Machine-learning estimates for materials that may not exist (not simulated directly)

Crystal & Functional & Remark & Electron barrier [eV] \\
\hline
SrVO3 on AlP(001) & ML-r2SCAN with HSE06 band edges & this method failed a lab check & 1.30 \\
Ge(111)/TiRu interface & ML-r2SCAN with HSE06 band edges & this method failed a lab check & 0.50 \\
Ge(100)/HfC interface & ML-r2SCAN with HSE06 band edges & this method failed a lab check & 0.46 \\
6H-SiC(0001)/Sc$_5$Si$_3$ interface & ML-r2SCAN with HSE06 band edges & this method failed a lab check & 0.87 \\
SiGe(100)/TiCr$_2$ interface & ML-r2SCAN with HSE06 band edges & this method failed a lab check & 0.58 \\
AlN(0001)/TiAl interface & ML-r2SCAN with HSE06 band edges & this method failed a lab check & 2.97 \\
ZnTe(110)/Ni$_2$B interface & ML-r2SCAN with HSE06 band edges & this method failed a lab check & 1.02 \\
GaSb(100)/NiSb interface & ML-r2SCAN with HSE06 band edges & this method failed a lab check & 0.43 \\
BP(001)/V$_2$Ga$_5$ interface & ML-r2SCAN with HSE06 band edges & this method failed a lab check & 1.11 \\
H-terminated diamond(110)/W$_2$B interface & ML-r2SCAN with HSE06 band edges & this method failed a lab check & 4.89 \\
GaN(10$\bar{1}$0)/TaNi$_3$ interface & ML-r2SCAN with HSE06 band edges & this method failed a lab check & 0.89 \\
SiGe(100)/Ti$_4$P$_3$ interface & ML-r2SCAN with HSE06 band edges & this method failed a lab check & 0.59 \\
TiCr2 on InAlAs2(001) & ML-r2SCAN with HSE06 band edges & this method failed a lab check & 0.56 \\
SiGe(100)/Ru$_2$Si interface & ML-r2SCAN with HSE06 band edges & this method failed a lab check & 0.78 \\
6H-SiC(0001)/Sc interface & ML-r2SCAN with HSE06 band edges & this method failed a lab check & 1.10 \\
ZnSe(001)/PtSn$_4$ interface & ML-r2SCAN with HSE06 band edges & this method failed a lab check & 0.99 \\